Estimates from a network trained on simulations for materials that may not exist (not simulated directly).

ML-HSE06 run on monoclinic As3BiS6 (space group P21/m) finished: estimated band gap = 1.3 eV
ML-HSE06 run on monoclinic AlBCa2In2O8 (space group P21/m) finished: estimated band gap = 4.3 eV
ML-HSE06 run on Li3RhO3 (space group R-3) finished: estimated band gap = 3.5 eV
ML-HSE06 run on trigonal BiO6SbZr (space group P-31c) finished: estimated band gap = 3.4 eV
an ML model of an optimally tuned hybrid with spin-orbit coupling run on HfTiSe4 (space group P-1) finished: estimated band gap = 0.9 eV
ML-HSE06 run on triclinic C8H24Na5N34 (space group P-1) finished: estimated band gap = 1.8 eV
ML-HSE06 run on triclinic La2O24P4STa2Te (space group P1) finished: estimated band gap = 4.5 eV
ML-HSE06 run on triclinic Al16BaC16Ca3Mg4 (space group P1) finished: estimated band gap = 1.8 eV
ML-HSE06 run on orthorhombic Gd2Li4N6Na2U (space group Ibca) finished: estimated band gap = 2.3 eV
ML-HSE06 run on ZrMoO4 (space group I41md) finished: estimated band gap = 1.0 eV
ML-G0W0@HSE06 with spin-orbit coupling run on Ca4Sb2O (space group I4/mmm) finished: estimated band gap = 1.8 eV
ML-HSE06 run on orthorhombic Al2N4SiZn (space group Pmn21) finished: estimated band gap = 5.2 eV
ML-HSE06 run on orthorhombic CS3Y4 (space group Cmmm) finished: estimated band gap = 0.0 eV
ML-G0W0 with spin-orbit coupling run on tetragonal CaO6P2 (space group P42/mnm) finished: estimated band gap = 7.5 eV
ML-HSE06 run on Tl2CoBr5 (space group Cm) finished: estimated band gap = 0.9 eV
ML-DD-RSH-CAM with spin-orbit coupling run on trigonal AlHSnSr (space group P3m1) finished: estimated band gap = 0.9 eV
ML-HSE06 run on RaAg4Mg3F12 (space group Im-3) finished: estimated band gap = 3.8 eV
ML-HSE06 run on orthorhombic ClI5Mn2 (space group Pmmm) finished: estimated band gap = 0.0 eV
ML-HSE06 run on monoclinic OTaTe (space group C2/m) finished: estimated band gap = 0.0 eV
ML-HSE06 run on cubic O7Sc2Si2 (space group Fd-3m) finished: estimated band gap = 5.7 eV
ML-HSE06 run on CsY2F7 (space group Cmmm) finished: estimated band gap = 8.8 eV
ML-HSE06 run on NiPtSbO6 (space group P42nm) finished: estimated band gap = 0.3 eV
ML-HSE06 run on Hf3Ge4SbTe (space group Cmcm) finished: estimated band gap = 0.0 eV
ML-HSE06 run on monoclinic As2CaMgSb2 (space group Pm) finished: estimated band gap = 0.0 eV
ML-HSE06 run on hexagonal Ca4P8Si3Sn (space group P-6m2) finished: estimated band gap = 0.3 eV
ML-HSE06 run on triclinic ZnH6C10N4O5 (space group P-1) finished: estimated band gap = 3.8 eV
ML-HSE06 run on rhombohedral AlBeO9Sr3Zr2 (space group R-3m) finished: estimated band gap = 0.0 eV
ML-G0W0 with spin-orbit coupling run on monoclinic Ba2HoO6Ta (space group C2/m) (remark: 4f levels left out) finished: estimated band gap = 5.6 eV
ML-HSE06 run on Ba3CaSb2O9 (space group C2/c) finished: estimated band gap = 5.1 eV
ML-HSE06 run on orthorhombic PbSi3Y4 (space group Cmmm) finished: estimated band gap = 0.0 eV
ML-HSE06 run on cubic CeO6PaSr2 (space group Fm-3m) finished: estimated band gap = 2.7 eV
ML-HSE06 run on hexagonal Cr2GaO51Si23 (space group P63/m) finished: estimated band gap = 1.9 eV